amorphous (ZrO2)0.769(Ga2O3)0.099(SnO2)0.132 / ML-r2SCAN+rVV10 (remark: a learned potential made the glass) / density: 5.6 g/cm³
amorphous (SnO2)0.359(SiO2)0.338(ZnO)0.277(In2O3)0.026 / ML-r2SCAN+rVV10 (remark: a learned potential made the glass) / density: 4.9 g/cm³